Estimated by a model fitted to DFT

Crystal  Method  Remark  Result
interface between lithium(110) and C-terminated Ti₃AlC(111)  estimated r²SCAN+rVV10  this method has passed no lab check, and failed one on pairs that react  interface separation energy 2.39 J m-2
barium titanate (112̄0) (R3m)/zirconia(110) (P2₁/c) stack  estimated r²SCAN+rVV10  -  work of separation per unit area 1.42 J m-2
zinc fluoride (110) (P4₂/mnm)/magnesium chloride (0001) (P3̄m1) stack  estimated r²SCAN+rVV10  -  work of separation per unit area 0.21 J m-2
ruthenium dioxide (110) (P4₂/mnm)/lithium antimonide (100) (Fm3̄m) stack  estimated r²SCAN+rVV10  this method failed a lab check: work of separation  work of separation per unit area 2.24 J m-2
Nb₃B₂(100) (P4/mbm)/silver iodide (110) (F4̄3m) stack  estimated r²SCAN+rVV10  this method failed a lab check: work of separation  work of separation per unit area 1.66 J m-2
distrontium silicide (100) (Pnma)/magnesium dititanate (110) (Cmcm) stack  estimated r²SCAN+rVV10  -  work of separation per unit area 1.19 J m-2
PtCoO₂(0001) (R3̄m)/selenium dioxide (100) (P4₂/mbc) stack  estimated r²SCAN+rVV10  this method failed a lab check: work of separation  work of separation per unit area 2.48 J m-2
Pnma Sb2S3(100) on I4/mmm Ba4Sb2O(001)  estimated r²SCAN+rVV10  -  work of separation per unit area 0.65 J m-2
strontium orthotitanate (001) (I4/mmm)/CaGeN₂(001) (I4̄2d) stack  estimated r²SCAN+rVV10  -  work of separation per unit area 1.76 J m-2
dihafnium silicide (101) (I4/mcm)/potassium fluoride (100) (Fm3̄m) stack  estimated r²SCAN+rVV10  this method failed a lab check: work of separation  work of separation per unit area 0.75 J m-2
Hf₃Te₂(001) (I4/mmm)/cadmium diphosphide (100) (Pna2₁) stack  estimated r²SCAN+rVV10  this method failed a lab check: work of separation  work of separation per unit area 0.43 J m-2
Fm-3m Ca(110) on Pa-3 PdSb2(100)  estimated r²SCAN+rVV10  -  work of separation per unit area 1.99 J m-2
platinum silicide (100) (Pnma)/diniobium carbide (100) (Pnma) stack  estimated r²SCAN+rVV10  -  work of separation per unit area 3.67 J m-2
Pnma LaFeO3(110) on Pnma LaBO3(011)  estimated r²SCAN+rVV10  -  work of separation per unit area 1.31 J m-2
HoMg(110) (Pm3̄m)/platinum silicide (101) (Pnma) stack  estimated r²SCAN+rVV10  -  work of separation per unit area 3.36 J m-2
strontium(101̄1) (P6₃/mmc)/vanadium nitride (100) (Fm3̄m) stack  estimated r²SCAN+rVV10  -  work of separation per unit area 1.22 J m-2
interface between osmium(0001) and tin dioxide (101)  estimated r²SCAN+rVV10  this method failed a lab check: a work of adhesion's change between two substrates  interface separation energy 2.5 J m-2
Pm-3m TiTc(110) on I-42d CuGaSe2(101)  estimated r²SCAN+rVV10  this method failed a lab check: work of separation  work of separation per unit area 2.23 J m-2
P63/mmc AuSn(10-11) on P21/m TaSe3(10-2)  estimated r²SCAN+rVV10  -  work of separation per unit area 0.78 J m-2
Cr₃C(001) (Pnma)/Co₂MnSi(111) (Fm3̄m) stack  estimated r²SCAN+rVV10  -  work of separation per unit area 5.56 J m-2
interface between beryllium(0001) and TiO2-terminated barium titanate (001)  estimated r²SCAN+rVV10  this method failed a lab check: a work of adhesion's change between two substrates  interface separation energy 1.31 J m-2
trititanium aluminide (0001) (P6₃/mmc)/bismuth dioxide (100) (C2/c) stack  estimated r²SCAN+rVV10  this method failed a lab check: work of separation  work of separation per unit area 6.72 J m-2
niobium ditelluride (101̄) (C2/m)/Ru₇B₃(101̄0) (P6₃mc) stack  estimated r²SCAN+rVV10  -  work of separation per unit area 2.18 J m-2
I4/mcm CoSn2(110) on Pm-3m VIr3(111)  estimated r²SCAN+rVV10  -  work of separation per unit area 3.33 J m-2
Fm-3m Pd(111) on R-3m RbTbSe2(10-14)  estimated r²SCAN+rVV10  this method failed a lab check: work of separation  work of separation per unit area 1.35 J m-2
I4/mcm Ir3Si(001) on Pm-3m TmIn3(100)  estimated r²SCAN+rVV10  -  work of separation per unit area 3.83 J m-2
nickel(111) (Fm3̄m)/potassium lanthanum sulfide (101̄1) (R3̄m) stack  estimated r²SCAN+rVV10  this method failed a lab check: work of separation  work of separation per unit area 1.39 J m-2
niobium(110) (Im3̄m)/iron platinum (100) (P4/mmm) stack  estimated r²SCAN+rVV10  -  work of separation per unit area 5.25 J m-2
nickel ditelluride (0001) (P3̄m1)/Zr₂InN(101̄0) (P6₃/mmc) stack  estimated r²SCAN+rVV10  -  work of separation per unit area 1.26 J m-2
P63/mcm Zr5Al3C(10-10) on F-43m InAs(100)  estimated r²SCAN+rVV10  this method failed a lab check: work of separation  work of separation per unit area 2.28 J m-2
Pd₇Se₄(010) (P2₁2₁2)/Sr₄P₂O(110) (I4/mmm) stack  estimated r²SCAN+rVV10  this method failed a lab check: work of separation  work of separation per unit area 1.63 J m-2
barium cerate (001) (Pnma)/copper(I) iodide (110) (F4̄3m) stack  estimated r²SCAN+rVV10  -  work of separation per unit area 0.87 J m-2